Neural-network predictions for real and hypothetical materials (not calculations)

| compound | space group | system | method | remark | result |
|---|---|---|---|---|---|
| crystalline MgMo on amorphous Al2O3 | - | - | ML-r2SCAN | a learned potential made the glass | work of separation with slabs frozen at the interface geometry 2.35 J m-2 |
| amorphous Ge48Sr35W17 oxide | - | - | ML-r²SCAN+rVV10 | a learned potential made the glass | Young's modulus E 51.5 GPa |
| In0.4375Al0.375Ga0.1875As0.375Sb0.625/In0.375Al0.1875Ga0.4375As0.6875P0.3125 on In0.75Al0.25As(001) | - | - | ML-HSE06+SOC | this method failed a lab check | conduction band lineup (second layer measured from the first layer) -0.37 eV |
| film of Sb₂S₃(100) on AlP(100) | - | - | ML-r²SCAN+rVV10 | this method failed a lab check | separation work 0.82 J m-2 |
| CdSO₃ | Pnma | - | ML-r2SCAN | - | m_e* 0.92 m0 |
| Co-P-Zr amorphous alloy (11 at.% P and 10 at.% Zr, balance Co) | - | - | ML-r2SCAN | a learned potential made the glass | mass density (ρ) 8.19 g/cc |
| a-Al-Ta-Y-O (cation ratio Al:Ta:Y = 77:17:6) | - | - | ML-r²SCAN+rVV10 | a learned potential made the glass | mass density (ρ) 4.54 g/cc |
| a-Hf₃₀.₈Al₃.₄Si₃.₄O₄₀.₆N₂₁.₉ | - | - | ML-r2SCAN | a learned potential made the glass | static relative permittivity 20.4 |
| GdAlO₃(100) on a CaF₂(110) substrate | - | - | ML-r²SCAN+rVV10 with HSE06 band edges | 4f levels left out | valence band lineup (film measured from the substrate) 2.62 eV |
| amorphous In₀.₇Ba₀.₃O₁.₃₅ on top of GaN | - | - | ML-r²SCAN with hybrid band edges | a learned potential made the glass; this method failed a lab check | conduction band lineup (insulator measured from the semiconductor) -0.82 eV |
| C₂₁H₁₄ClNO | P1̄ | Cl vacancy (V(Cl)) | ML-r²SCAN with HSE06 band edges | further charges may be stable | transition level ε(+1/0) measured from the VBM 0.83 eV |
| 1L-GaTe in contact with TiN(100) | - | - | ML-r²SCAN+rVV10 | - | unrelaxed interfacial cleavage energy 0.53 J m-2 |
| Zr₃Cu₄Si₂ deposited on ZnSe(110) | - | - | ML-r²SCAN with HSE06 band edges | this method failed a lab check | n-type Schottky barrier height 0.71 eV |
| YP₅ | P2₁/m | O replacing P (O(P)) | ML-DD-RSH-CAM | further charges may be stable | transition level ε(+1/0) measured from the VBM 0.57 eV |
| amorphous Sm2O3 on Ge | - | - | ML-r²SCAN with hybrid band edges | a learned potential made the glass; this method failed a lab check; 4f levels left out | conduction band lineup (insulator measured from the semiconductor) 2.30 eV |
| CdCuVOF₆ | Ima2 | - | ML-r2SCAN | - | predicted bandgap 0.79 eV |